# Values estimated by a neural network

Crystal & Space group & Functional & Result \\
\hline
HgK$_{2}$Rb$_{2}$As$_{2}$ & R$\bar{3}$m, no. 166 & ML-HSE06 & estimated minimum vertical gap between the valence and conduction bands 1.41 eV \\
junction between InAs$_{0.8125}$Sb$_{0.1875}$ and In$_{0.25}$Al$_{0.6875}$Ga$_{0.0625}$As on a (001) CdS$_{0.375}$Se$_{0.625}$ substrate & - & ML-HSE06 + SOC & estimated band gap E$_{g}$ of In$_{0.25}$Al$_{0.6875}$Ga$_{0.0625}$As 1.47 eV \\